Estimates for ideal, clean interfaces

- R-3 ZnSnF6(01-12) on P3121 GaPO4(10-10): surrogate r²SCAN+rVV10 work of separation 0.9 J/m²
- tetragonal SnO(001) with a fluorite-type NiSi2(111) overlayer: surrogate r²SCAN+rVV10 (remark: this method failed a lab check: work of separation) work of separation 0.5 J/m²
- cubic Cu3VS4(110) with a cubic TiRu(110) overlayer: surrogate r²SCAN+rVV10 (remark: this method failed a lab check: work of separation) work of separation 2.2 J/m²
- tetragonal Zr2Si(001) with a perovskite Ti3AlC(100) overlayer: surrogate r²SCAN+rVV10 work of separation 3.8 J/m²
- I41/amd Sn(110) on Fm-3m VH2(111): surrogate r²SCAN+rVV10 work of separation 1.2 J/m²
- cubic Xe(111) with a monoclinic Bi2O3(010) overlayer: surrogate r²SCAN+rVV10 work of separation 0.1 J/m²
- tetragonal BaO2(001) with a cubic Sr3SnO(100) overlayer: surrogate r²SCAN+rVV10 (remark: this method failed a lab check: work of separation) work of separation 1.2 J/m²
- Cu(001) on Sr-ended SrZrO3(010) (orthorhombic perovskite structure): surrogate r²SCAN+rVV10 (remark: this method failed a lab check: a work of adhesion's change between two substrates) work of separation 1 J/m²
- P63/mmc Cd(10-10) on P-3m1 Ta2C(01-11): surrogate r²SCAN+rVV10 work of separation 2.4 J/m²
- B2 VTc(111) with a L12 VIr3(100) overlayer: surrogate r²SCAN+rVV10 work of separation 5.4 J/m²
- Fm-3m CoSi2(111) on P2/c MgWO4(11-1): surrogate r²SCAN+rVV10 (remark: this method failed a lab check: work of separation) work of separation 0.8 J/m²
- tetragonal Ti5Si4(001) with a β-Mo2N(001) overlayer: surrogate r²SCAN+rVV10 work of separation 3.7 J/m²
- cubic Nb3Sn(100) with a CsCl-type SmRh(100) overlayer: surrogate r²SCAN+rVV10 work of separation 4.3 J/m²
- cubic CoSi(100) with an orthorhombic YGe3(010) overlayer: surrogate r²SCAN+rVV10 work of separation 2.8 J/m²
- rhombohedral BiAlO3(11-20) with a rutile RuO2(110) overlayer: surrogate r²SCAN+rVV10 (remark: this method failed a lab check: work of separation) work of separation 1.1 J/m²
- orthorhombic Ba2PdF6(100) with a tetragonal Ga2Te5(121) overlayer: surrogate r²SCAN+rVV10 work of separation 0.4 J/m²
- tetragonal YB4(100) with an orthorhombic W2C(101) overlayer: surrogate r²SCAN+rVV10 work of separation 4 J/m²
- tetragonal FePt(101) with a tetragonal Nb5Se4(110) overlayer: surrogate r²SCAN+rVV10 work of separation 2 J/m²
- α-CdP2(100) with a rosiaite-type PbSb2O6(10-12) overlayer: surrogate r²SCAN+rVV10 work of separation 1.3 J/m²
- CuPd(110) on GaPO4(01−12) (berlinite structure): surrogate r²SCAN+rVV10 (remark: this method failed a lab check: a work of adhesion's change between two substrates) work of separation 0.8 J/m²
- cubic BP(111)B with a MAX-phase Zr2InN(0001) overlayer: surrogate r²SCAN+rVV10 (remark: this method failed a lab check: work of separation) work of separation 3.8 J/m²
- rhombohedral AlF3(10-11) with a tetragonal Ta2Si(112) overlayer: surrogate r²SCAN+rVV10 (remark: this method failed a lab check: work of separation) work of separation 1.6 J/m²
- Pm-3m TmMg(110) on Fd-3m YPt2(100): surrogate r²SCAN+rVV10 work of separation 3.3 J/m²
- P2/c GdTaO4(001) on F-43m ZnS(100): surrogate r²SCAN+rVV10 work of separation 1.3 J/m²
- P63/mmc Ta4AlC3(0001) on Cmcm TiSi2(001): surrogate r²SCAN+rVV10 work of separation 4.4 J/m²
- tetragonal PbTiO3(100) with a cubic FeCo(110) overlayer: surrogate r²SCAN+rVV10 (remark: this method failed a lab check: work of separation) work of separation 1.6 J/m²
- Pb(001) on top of LaScO3(010) (orthorhombic perovskite structure): surrogate r²SCAN+rVV10 (remark: this method failed a lab check: a work of adhesion's change between two substrates) work of separation 1 J/m²
- Fe(110) on top of LiF(110) (rock salt structure): surrogate r²SCAN+rVV10 (remark: this method failed a lab check: a work of adhesion's change between two substrates) work of separation 0.9 J/m²
- orthorhombic PdGe(011) with a B2 YAg(100) overlayer: surrogate r²SCAN+rVV10 work of separation 3.1 J/m²
- orthorhombic Bi2S3(100) with a hexagonal Ti2AlC(0001) overlayer: surrogate r²SCAN+rVV10 (remark: this method failed a lab check: work of separation) work of separation 3.1 J/m²
- trigonal AlPO4(0001) with a cubic FeNi3(110) overlayer: surrogate r²SCAN+rVV10 (remark: this method failed a lab check: work of separation) work of separation 1.8 J/m²
- tetragonal W5Si3(100) with a monoclinic Nb2Se3(10-1) overlayer: surrogate r²SCAN+rVV10 work of separation 1.4 J/m²